Values estimated by a neural network (not simulated directly).

We ran ML-r2SCAN+rVV10 with HSE06 band edges on rhodium(111) on a lithium phosphate (010) substrate and found that its E<sub>c</sub> − E<sub>F</sub> at the interface is 4.51 eV.
We ran ML-r2SCAN+rVV10 with HSE06 band edges on osmium(0001) on a zinc oxide (11−20) substrate and found that its E<sub>c</sub> − E<sub>F</sub> at the interface is 0.21 eV.
When osmium(0001) on an anatase-type titanium dioxide (001) substrate is calculated with ML-r2SCAN+rVV10 with HSE06 band edges, the E<sub>c</sub> − E<sub>F</sub> at the interface is 0.48 eV.
We ran ML-r2SCAN+rVV10 with HSE06 band edges on Zr(0001) on La2SiO5(−101) (X1 oxyorthosilicate structure) and found that its E<sub>c</sub> − E<sub>F</sub> at the interface is 1.72 eV.
When Zn(0001) on BaO(001) (rock salt structure) is calculated with ML-r2SCAN+rVV10 with HSE06 band edges, the E<sub>c</sub> − E<sub>F</sub> at the interface is 1.25 eV.
When Hf(0001) on Y2O3(110) (bixbyite structure) is calculated with ML-r2SCAN+rVV10 with HSE06 band edges, the E<sub>c</sub> − E<sub>F</sub> at the interface is 1.30 eV.
We ran ML-r2SCAN+rVV10 with HSE06 band edges on aluminum(001) on a magnesium carbonate (10−14) substrate and found that its E<sub>c</sub> − E<sub>F</sub> at the interface is 2.24 eV.
When platinum(001) on a lanthanum oxyorthosilicate (100) substrate is calculated with ML-r2SCAN+rVV10 with HSE06 band edges, the E<sub>c</sub> − E<sub>F</sub> at the interface is 3.54 eV.
When ruthenium aluminide (110) on a barium tungstate (101) substrate is calculated with ML-r2SCAN+rVV10 with HSE06 band edges, the E<sub>c</sub> − E<sub>F</sub> at the interface is 2.20 eV.
We ran ML-r2SCAN+rVV10 with HSE06 band edges on scandium trialuminide (111) on an yttrium fluoride (111) substrate and found that its E<sub>c</sub> − E<sub>F</sub> at the interface is 3.38 eV.
We ran ML-r2SCAN+rVV10 with HSE06 band edges on W(110) on ZrO2(101) (tetragonal zirconia structure) and found that its E<sub>c</sub> − E<sub>F</sub> at the interface is 1.65 eV.
When W(110) on C(001) (diamond structure) is calculated with ML-r2SCAN+rVV10 with HSE06 band edges, the E<sub>c</sub> − E<sub>F</sub> at the interface is 4.23 eV.